Approximate values: calculated results with some random noise added.

Property: [0 0 1] migration barrier; system: interstitial germanium diffusion in β-silicon nitride (+2 charge state); approximate hybrid DFT (HSE06) value: about 0.04 eV.
We report the approximate DFT (r2SCAN) migration energy in the (0 0 1) plane for interstitial hafnium diffusion in zinc oxide (+4 charge state) as 2.20 eV.
The migration energy in the (0 0 1) plane for Co migration by the interstitial mechanism in AlN (P63mc, wurtzite, charge 0, unpaired electrons: 1) (remark: The lowest form's or the saddle's largest moves, in the smaller cell and then in HSE06, add up to over 0.8 Å, so HSE06's value is less sure), according to approximate hybrid DFT (HSE06), is about 0.46 eV.
If approximate DFT (r2SCAN) is used for interstitial boron diffusion in bulk 2H-tungsten disulfide (-1 charge state), the resulting migration energy in the (0 0 1) plane is 1.6 eV.
The entry for interstitial hydrogen diffusion in tetragonal tin monoxide (+1 charge state) records the approximate hybrid DFT (HSE06) migration energy in the (0 0 1) plane as 0.42 eV.
Here the [0 1 0] migration barrier for diffusion of oxygen-site nitrogen via oxygen vacancies in β-gallium oxide (+1 charge state) is given by approximate hybrid DFT (HSE06) as about 2.27 eV.
Using approximate hybrid DFT (HSE06), we find that the migration energy in the (0 0 1) plane for interstitial titanium diffusion in bulk 2H-molybdenum disulfide (+2 charge state, unpaired electrons: 2) (remark: r2SCAN's barrier changed by -0.16 eV from the smaller supercell to the larger, so it may not be converged in the cell's size) is 1.07 eV.
Turning to Ge migration by the interstitial mechanism in ZnSe (F-43m, zinc-blende, charge 0), the approximate hybrid DFT (HSE06) three-dimensional migration energy amounts to 0.06 eV.
If you need the [0 1 0] migration barrier for diffusion of oxygen-site sulfur via oxygen vacancies in β-gallium oxide (neutral), approximate hybrid DFT (HSE06) gives 3.28 eV.
What does approximate DFT (r2SCAN) give for the three-dimensional migration energy of interstitial ruthenium diffusion in zinc oxide (+3 charge state, unpaired electrons: 1) (remark: The search reached its limit of time before it had tried every likely hop, so a lower path is likelier than usual)? 1.30 eV.
Question: For interstitial copper diffusion in bixbyite yttrium oxide (+1 charge state) (remark: The test that the top is a first-order saddle didn't settle), what is the three-dimensional migration energy in approximate DFT (r2SCAN)? Answer: 1.24 eV.
In the case of diffusion of nitrogen-site carbon via nitrogen vacancies in rocksalt zirconium nitride, the three-dimensional migration energy from approximate DFT (r2SCAN) is 4.3 eV.
The three-dimensional migration energy obtained with approximate DFT (r2SCAN) for diffusion of tantalum-site silver via tantalum vacancies in bcc tantalum is about 1.27 eV.
With exchange and correlation described by approximate DFT (r2SCAN), the three-dimensional migration energy for interstitial chromium diffusion in wurtzite beryllium oxide (neutral, unpaired electrons: 4) is about 1.90 eV.
The migration energy in the (0 0 1) plane for Sn migration by the interstitial mechanism in WS2 (P63/mmc, bulk 2H, charge +2) (remark: r2SCAN's barrier changed by -0.31 eV from the smaller supercell to the larger, so it may not be converged in the cell's size), according to approximate DFT (r2SCAN), is about 1.63 eV.
Our approximate DFT (r2SCAN) estimate of the [0 0 1] migration barrier for interstitial manganese diffusion in zircon-type hafnium silicate (+3 charge state, unpaired electrons: 4) is 0.4 eV.
For reference, the approximate DFT (r2SCAN) three-dimensional migration energy for diffusion of germanium-site phosphorus via germanium vacancies in germanium (-2 charge state, unpaired electrons: 1) (remark: At the lowest form or the saddle a carrier is only weakly bound, and spreads over much of the supercell) is about 0.9 eV.
Density functional theory with approximate DFT (r2SCAN) puts the [1 0 0] migration barrier for interstitial titanium diffusion in ordered ferroelectric Hf0.5Zr0.5O2 (+4 charge state) (remark: The lowest form's or the saddle's largest moves, in the smaller cell and then in HSE06, add up to over 0.8 Å, so HSE06's value is less sure) at 2.86 eV.
